Surrogate-model predictions

ML-predicted HSE run on InGaZnO4 in P2/m, substitutional K impurity at the Zn site complexed with F in an interstitial position, an ordered alloy finished: binding energy (positive if they attract) (K_Zn(-1) + F_i(-1) → K_Zn–F_i(-2)) = 0.36 eV
ML-predicted HSE run on cubic diamond (C), substitutional O atom complexed with a substitutional Zn atom finished: binding energy (positive if they attract) (Fermi level at mid-gap) = 5.29 eV
ML-predicted HSE run on fluorite CaF2, substitutional Ga impurity at the Ca site complexed with a substitutional K impurity at the Ca site finished: binding energy (positive if they attract) (Fermi level at mid-gap) = 0.77 eV
ML-estimated HSE run on zinc-blende Si0.5Ge0.5, substitutional Be impurity at the Si site complexed with a substitutional Ga impurity at the Si site, an ordered alloy finished: binding energy (positive if they attract) (Be_Si(-2) + Ga_Si(-1) → Be_Si–Ga_Si(-3)) = -0.62 eV
surrogate HSE run on rhombohedral LaAlO3, substitutional K impurity at the La site complexed with a substitutional Na impurity at the Al site finished: binding energy (positive if they attract) (K_La(-2) + Na_Al(-2) → K_La–Na_Al(-4)) = -0.59 eV
ML-estimated HSE run on cubic GaAs, substitutional Ni impurity at the Ga site complexed with F in an interstitial position finished: binding energy (positive if they attract) (between neutral defects) = 0.71 eV
ML-predicted HSE run on zinc-blende ZnTe, substitutional La impurity at the Zn site complexed with O in an interstitial position finished: binding energy (positive if they attract) (La_Zn(+1) + O_i(0) → La_Zn–O_i(+1)) = 0.3 eV
ML-HSE run on wurtzite AlN in P63mc, Na on Al's site next to Se on N's site finished: binding energy (positive if they attract) (Fermi level at the valence band's top) = 3.37 eV
estimated HSE run on monoclinic ZrO2, substitutional Be impurity at the Zr site complexed with Cu in an interstitial position finished: binding energy (positive if they attract) (between neutral defects) = 6.59 eV
ML-HSE run on 4H-SiC, F in an interstitial position complexed with N in an interstitial position finished: binding energy (positive if they attract) (F_i(-1) + N_i(0) → F_i–N_i(-1)) = 0.76 eV
estimated HSE run on 2H-WSe2 in P6_3/mmc, substitutional Be impurity at the W site complexed with a substitutional Ta impurity at the W site finished: binding energy (positive if they attract) (Be_W(-2) + Ta_W(-1) → Be_W–Ta_W(-3)) = -0.83 eV
ML-predicted HSE run on zinc-blende ZnS, Ni in an interstitial position complexed with O in an interstitial position finished: binding energy (positive if they attract) (Ni_i(0) + O_i(-2) → Ni_i–O_i(-2)) = 0.38 eV
ML-predicted HSE run on cubic In2O3, substitutional Mo impurity at the In site complexed with a substitutional P impurity at the O site finished: binding energy (positive if they attract) (Mo_In(+2) + P_O(0) → Mo_In–P_O(+2)) = 1.76 eV
surrogate HSE run on rutile TiO2 in P42/mnm, Y on Ti's site next to interstitial Co finished: binding energy (positive if they attract) (Fermi level at the host's own trapped hole's level) = 0.13 eV
ML-predicted HSE run on zinc-blende AlAs, substitutional Na impurity at the Al site complexed with N in an interstitial position finished: binding energy (positive if they attract) (Na_Al(0) + N_i(+1) → Na_Al–N_i(+1)) = 0.89 eV
ML-predicted HSE run on α-Al2O3, substitutional B impurity at the Al site complexed with a substitutional Ca impurity at the Al site finished: binding energy (positive if they attract) (Fermi level at the valence band's top) = 0.25 eV
surrogate HSE run on wurtzite BeO in P6_3mc, substitutional P impurity at the O site complexed with a substitutional Ti impurity at the Be site finished: binding energy (positive if they attract) (P_O(+1) + Ti_Be(+2) → P_O–Ti_Be(+3)) = -0.49 eV
ML-estimated HSE run on zinc-blende CdTe in F-43m, Fe on Cd's site next to Y on Cd's site finished: binding energy (positive if they attract) (Fermi level at the valence band's top) = 0.04 eV
ML-HSE run on ordered Hf0.5Zr0.5O2 in Pc, substitutional Ge impurity at the Zr site complexed with a substitutional Li impurity at the Zr site, an ordered alloy finished: binding energy (positive if they attract) (Fermi level at the host's own trapped hole's level) = 0.53 eV
estimated HSE run on monoclinic HfO2 in P2_1/c, substitutional Li impurity at the Hf site complexed with H in an interstitial position finished: binding energy (positive if they attract) (Fermi level at the host's own trapped hole's level) = 0.14 eV
ML-estimated HSE run on β-Ga2O3 in C2/m, substitutional Ca impurity at the Ga site complexed with a substitutional Sn impurity at the Ga site finished: binding energy (positive if they attract) (Ca_Ga(0) + Sn_Ga(+1) → Ca_Ga–Sn_Ga(+1)) = 0.14 eV
ML-predicted HSE run on β-Si3N4, substitutional Mg impurity at the Si site complexed with a substitutional Sn impurity at the Si site finished: binding energy (positive if they attract) (Mg_Si(-2) + Sn_Si(-2) → Mg_Si–Sn_Si(-4)) = -1.43 eV
surrogate HSE run on ceria (CeO2) in Fm-3m, substitutional Sr impurity at the Ce site complexed with a substitutional Y impurity at the Ce site finished: binding energy (positive if they attract) (Sr_Ce(0) + Y_Ce(-1) → Sr_Ce–Y_Ce(-1)) = 0.68 eV
ML-predicted HSE run on C-type Y2O3, substitutional Mo impurity at the Y site complexed with a substitutional Ti impurity at the Y site finished: binding energy (positive if they attract) (Mo_Y(+3) + Ti_Y(+1) → Mo_Y–Ti_Y(+4)) = -0.21 eV
ML-HSE run on BN in F-43m, Br on N's site next to interstitial Cu finished: binding energy (positive if they attract) (Br_N(+2) + Cu_i(+2) → Br_N–Cu_i(+4)) = -2.31 eV
ML-HSE run on cubic Sc2O3 in Ia-3, interstitial F next to interstitial Na finished: binding energy (positive if they attract) (F_i(-1) + Na_i(+1) → F_i–Na_i(0)) = 0.61 eV
ML-HSE run on 2H-MoS2, substitutional Mn impurity at the Mo site complexed with Cl in an interstitial position finished: binding energy (positive if they attract) (between neutral defects) = 1.07 eV
estimated HSE run on wurtzite ZnO, substitutional Sn impurity at the Zn site complexed with Li in an interstitial position finished: binding energy (positive if they attract) (Fermi level at mid-gap) = -0.95 eV
ML-HSE run on diamond cubic Si in Fd-3m, vacancy of Si next to interstitial Fe finished: binding energy (positive if they attract) (between neutral defects) = 2.13 eV
estimated HSE run on wurtzite GaN in P6_3mc, substitutional Cl impurity at the N site complexed with a substitutional Ti impurity at the Ga site finished: binding energy (positive if they attract) (Cl_N(+2) + Ti_Ga(+1) → Cl_N–Ti_Ga(+3)) = -0.95 eV
ML-predicted HSE run on zinc-blende GaSb, substitutional Be impurity at the Ga site complexed with a substitutional S impurity at the Sb site finished: binding energy (positive if they attract) (Fermi level at the valence band's top) = 0.33 eV
surrogate HSE run on rutile SnO2 in P42/mnm, C on O's site next to Sb on Sn's site finished: binding energy (positive if they attract) (C_O(+6) + Sb_Sn(+1) → C_O–Sb_Sn(+7)) = -2.09 eV